Estimates for ideal, clean interfaces

crystal  functional  remark  work of separation [J/m²]
W-terminated W2B(001)–Sc(0001) interface  estimated r2SCAN+rVV10  this method has passed no lab check, and failed one on pairs that react  4.54
perovskite KMgH3(100)/orthorhombic SiS2(010) interface  estimated r2SCAN+rVV10  -  0.16
tetragonal W2B(211)/orthorhombic HfSi2(001) interface  estimated r2SCAN+rVV10  -  4.2
hexagonal La(0001)/tetragonal CuAl2(110) interface  estimated r2SCAN+rVV10  -  2.56
Fm-3m NbN(100) on Cmcm Pd3S(110)  estimated r2SCAN+rVV10  -  1.88
orthorhombic BaSiN2(010)/rhombohedral InF3(01-12) interface  estimated r2SCAN+rVV10  -  0.75
orthorhombic PtGe(001)/cubic Ir(100) interface  estimated r2SCAN+rVV10  -  3.73
TiO2(110) (P4_2/mnm)/cubic ScPdSb(110) interface  estimated r2SCAN+rVV10  -  1.76